Task: estimate the ML-DFT-r2SCAN result for orthorhombic CaNi6In6(1 0 1) [Immm].
Answer: specific surface energy 1.18 J/m^2

Task: estimate the ML-DFT-r2SCAN result for monoclinic ScIrS3(0 1 0) [C2/m].
Answer: specific surface energy 0.90 J/m^2

Task: estimate the ML-DFT-r2SCAN result for hexagonal Y8RuCu2(21-31) [P-62m].
Answer: specific surface energy 1.12 J/m^2

Task: estimate the ML-DFT-PBEsol result for tetragonal Sc5N4H(3 1 0) [I4/m].
Answer: specific surface energy 1.34 J/m^2

Q: What does ML-r2SCAN+rVV10 give for monoclinic Co2Si6P18HOs2Au3(1 0 -1) [P21]?
A: The specific surface energy is 1.33 J/m^2.

Q: What does ML-DFT-PBEsol give for tetragonal ordered Sr0.5Ca0.5Pd(2 1 1) [P4/mmm]?
A: The specific surface energy is 0.78 J/m^2.

Task: estimate the ML-DFT-r2SCAN result for the (100) surface of CdCaI4 [I41cd].
Answer: specific surface energy 0.12 J/m^2

Q: What does ML-DFT-r2SCAN give for rhombohedral AgRuO3(0001) [R-3]?
A: The specific surface energy is 0.40 J/m^2.

Q: What does ML-DFT-r2SCAN give for tetragonal NaBaTaWO6(1 0 1) [I41/a]?
A: The specific surface energy is 1.23 J/m^2.

Task: estimate the ML-r2SCAN+rVV10 result for the (010) surface of LiSc2O3 [Cmmm].
Answer: specific surface energy 1.29 J/m^2

Q: What does ML-DFT-PBEsol give for the (111) surface of Sr5Mg4Zn [P4/mmm]?
A: The specific surface energy is 0.58 J/m^2.

Task: estimate the ML-DFT-r2SCAN result for tetragonal Rh2NbMg(1 1 4) [I4/mmm].
Answer: specific surface energy 2.08 J/m^2

Task: estimate the ML-DFT-r2SCAN result for orthorhombic TiMn3(0 1 5) [Immm].
Answer: specific surface energy 1.99 J/m^2

Task: estimate the ML-DFT-r2SCAN result for monoclinic Sr2Zn(0 0 1) [C2/m].
Answer: specific surface energy 0.36 J/m^2

Task: estimate the ML-DFT-r2SCAN result for orthorhombic LiHg2PS4(1 0 1) [Pmn21].
Answer: specific surface energy 0.20 J/m^2

Q: What does ML-DFT-r2SCAN give for triclinic Cu16MnMo7O32(0 0 1) [P1]?
A: The specific surface energy is 0.32 J/m^2.

Task: estimate the ML-DFT-r2SCAN result for monoclinic Ba2Ir2Sn2B(0 0 1) [C2/m].
Answer: specific surface energy 0.43 J/m^2

Task: estimate the ML-DFT-r2SCAN result for trigonal Mg2Sc2Tc2O9(10-14) [P-3c1].
Answer: specific surface energy 1.62 J/m^2

Task: estimate the ML-DFT-r2SCAN result for tetragonal CoPt5Ga2(1 0 3) [I41/amd].
Answer: specific surface energy 1.74 J/m^2

Task: estimate the ML-DFT-r2SCAN result for orthorhombic Sb5Ga12(1 0 2) [Amm2].
Answer: specific surface energy 0.49 J/m^2

Task: estimate the ML-DFT-r2SCAN result for the (321) surface of SnRh2In [I4/mmm].
Answer: specific surface energy 1.17 J/m^2

Task: estimate the ML-DFT-r2SCAN result for the (001) surface of Ti4Mn2NbFe5Mo6 [P4/mmm].
Answer: specific surface energy 2.43 J/m^2

Task: estimate the ML-DFT-r2SCAN result for cubic MgRh2Sr(1 1 0) [Fm-3m].
Answer: specific surface energy 0.87 J/m^2

Task: estimate the ML-DFT-r2SCAN result for orthorhombic Ge3Te2O12(1 0 0) [Pbcn].
Answer: specific surface energy 1.07 J/m^2